Source of all values: a machine-learned model estimating the named method's output, not calculations or measurements. Some random noise has been added.

For TiN(001) on NiSi2(110) with fluorine at an areal density of 2.4 nm^-2 where the two meet (remark: not checked against measurements), the ML-r2SCAN separation energy per unit area (after relaxation, impurity kept on the side that minimizes the energy) is 0.25 J m-2.
[ML-r2SCAN+rVV10] The work of separation after relaxation for Rh(111) on MgF2(101) with hydrogen at an areal density of 10.8 nm^-2 trapped beneath the film (remark: this method failed a lab check: a work of adhesion's change between two substrates) is 0.5 J m-2.
With exchange and correlation described by ML-r2SCAN+rVV10, the interfacial work of separation (both surfaces relaxed, impurity retained by the one that binds it more strongly) for Cu(001) bonded to TiN(001) with 10.0 atoms/nm² of chromium in between (remark: this method has passed no lab check, and failed one on pairs that react) is about 3.0 J m-2.
Using ML-r2SCAN+rVV10, we find that the relaxed film-substrate work of separation for an interface holding 7.1 silicon atoms per square nanometre between Pt(001) and LiTaO3(10-10) (remark: this method failed a lab check: a work of adhesion's change between two substrates) is about 1.8 J m-2.
Method: ML-r2SCAN; property: relaxed work of separation (cost per unit area of detaching the film, with the impurity on the more favourable face); structure: Cd(0001) on LiNbO3(11-20) with 9.8 sulfur atoms per square nanometre between them (remark: not checked against measurements); value: 0.0 J m-2.
Question: For Ni(111)/Y2O3(110) with titanium at an areal density of 11.4 nm^-2 between film and substrate (remark: this method failed a lab check: a work of adhesion's change between two substrates), what is the work of adhesion (energy per area to part the interface into relaxed surfaces, leaving the impurity where the energy is lower) in ML-r2SCAN+rVV10? Answer: 2.3 J m-2.
Note on Au(001)/W2C(101) with a sheet density of 1.1e15 boron atoms per cm² between film and substrate (remark: not checked against measurements): relaxed adhesion energy (work per area to split the interface, minimized over which surface keeps the impurity) with ML-r2SCAN is 1.40 J m-2.
Checked the ML-r2SCAN+rVV10 relaxed interfacial work of separation for Pt3Sn(111) on MgF2(101) with fluorine at an areal density of 5.9 nm^-2 trapped beneath the film (remark: this method failed a lab check: a work of adhesion's change between two substrates) and got 1.1 J m-2.
With exchange and correlation described by ML-r2SCAN, the work of separation after relaxation for the Al(111)/MgB-terminated MgB2(10-14) interface with fluorine at a coverage of 0.75 ML (remark: not checked against measurements) is 0.46 J m-2.
System: an interface holding 7.5 carbon atoms per square nanometre between Sb(0001) and C-terminated W2C(110) (remark: not checked against measurements); functional: ML-r2SCAN; relaxed film-substrate work of separation: about 0.38 J m-2.
For TaN-terminated Ta2N(-12-11) covered first with 0.75 ML of magnesium and then with Cu(001) (remark: this method has passed no lab check, and failed one on pairs that react), the relaxed separation energy per unit area at the ML-r2SCAN+rVV10 level of theory is 2.69 J m-2.
ML-r2SCAN+rVV10 | Nb(110) on LiYF4(101) with nitrogen at 6.6 atoms per nm² where the two meet (remark: this method failed a lab check: a work of adhesion's change between two substrates) | relaxed separation work (lower of the values for leaving the impurity on the film or on the substrate) | 0.99 J m-2
For the work of separation for the Pt(111)/LiNbO3(11-20) junction incorporating carbon at 3.7 atoms per nm² (remark: this method failed a lab check: a work of adhesion's change between two substrates), the ML-r2SCAN+rVV10 value is 1.1 J m-2.
Next is the Nb(110)/Ta-terminated tungsten carbide-type TaN(0001) junction incorporating 2.1 atoms of chlorine per square nanometre (remark: not checked against measurements), where ML-r2SCAN puts the relaxed separation work (lower of the values for leaving the impurity on the film or on the substrate) at 3.70 J m-2.
At the ML-r2SCAN level, the interfacial work of separation for TiN(001) on α-cristobalite-type SiO2(001) with sulfur at 2.1 atoms per nm² trapped beneath the film (remark: not checked against measurements) is 1.11 J m-2.
